Output of a DFT surrogate for materials that may not exist (not first-principles results)

Calculations on Ti2Pt(NH3)2(CN)6 (P-3m1) with ML-r²SCAN+rVV10 yield a m*_DOS (electrons) of 4.8 m_0.
Calculations on GaIn7Rb9K7As2 (Pm) with ML-r²SCAN+rVV10 yield a m*_DOS (electrons) of 1.07 m_0.
Calculations on sodium iodate (P21) with ML-r²SCAN+rVV10 yield a m*_DOS (electrons) of 2.28 m_0.
Calculations on sodium hydrosulfide (Ama2) with ML-DFT-r2SCAN yield a m*_DOS (electrons) of 0.40 m_0.
With ML-r²SCAN+rVV10, we obtain for Rb3AsSe4 (Pnma) a m*_DOS (electrons) of 1.04 m_0.
With ML-DFT-r2SCAN, we obtain for PtCr2Sm2Ba3O10 (C2/m) a m*_DOS (electrons) of 4.8 m_0.
Calculations on In2NbBa2B3O12 (P2221) with ML-DFT-r2SCAN yield a m*_DOS (electrons) of 5.5 m_0.
Calculations on ThRbKBr6 (P-31c) with ML-r²SCAN+rVV10 yield a m*_DOS (electrons) of 35 m_0.